Estimates, from a fitted model

Columns: ML-estimated c-axis length [Å]; ML-estimated bulk modulus [GPa]; ML-estimated atomic volume Ω [Å^3]; ML-estimated linear coefficient of thermal expansion [×10⁻⁶ K⁻¹]
Na0.5Rb0.5MnCrF6 [P321] 8.8 58 13.79 16
In3Pt2 [P-3m1] 5.4 120 19.58 13
K2CaGeS4 [I-42m] 7.4 27 25.2 26
In1.96Ni3.1Se1.08O0.1S0.72 [R-3m] 14.9 90 16.28 16
EuFe3Ge7 [R-3c] 9.5 110 16.40 15
Mo5P0.6B2.4 [I4/mcm] 8.4 290 12.03 7.5
InSn4Ru [I4/mcm] 10.1 80 22.5 15
Nb0.87Ti0.13S2 [R3m] 21.8 66 19.10 11
Cu2.94Ag0.06TeS3Cl [R3m] 12.5 58 20.4 12
Zn2SiGeAs4 [I-4] 10.8 73 22.0 7.0
Lu2Be2GeO7 [P-42_1m] 5.2 180 10.65 6.5
ErV2Ga10 [I4/mmm] 8.5 100 16.58 15
NaCu7(TeO4)(SeO4)5Cl [P4/ncc] 12.4 51 13.52 14
La16In13 [P-62m] 7.9 48 31.5 13
K2CdI4 [P31c] 11.0 10 43.1 34
Pr2Ru3Sn5 [P4/mnc] 6.4 110 21.4 12
K2Mn2PbF8 [R-3m] 18.0 52 15.60 20
ReS2Cl12 [R-3] 13.8 11 26.7 30
Cs3CO3F [R-3c] 10.8 26 22.5 29
In4Se3S [P6_3mc] 21.6 33 27.7 11
Eu(OsGe)6 [P6/mmm] 6.7 190 16.07 7.8
AgMg3.6Zn0.4BrO4 [P4/n] 7.8 80 14.00 13
Ce0.6Gd0.4AuSb2 [P4/nmm] 12.0 73 24.7 16
La1.89Sr0.11CuO4 [I4/mmm] 15.6 140 13.79 13
K2SrNb2O7 [I4/mmm] 20.0 90 14.48 13
La2Co5C3 [P4/mbm] 5.9 160 13.33 9
HoFe4Si2 [P4_2/mnm] 4.11 150 13.81 11
Mn0.83Cu0.7906Ag0.3894As0.99 [P4/nmm] 9.0 75 16.08 19
BaPr2C2 [P4/mbm] 7.7 49 25.1 8
Ga2Hf15S19 [R-3c] 14.7 120 18.87 9
CeNiO5 [P4/mmm] 5.9 100 12.98 7.9
RbCs2Co2F9 [R-3m] 13.3 25 17.79 25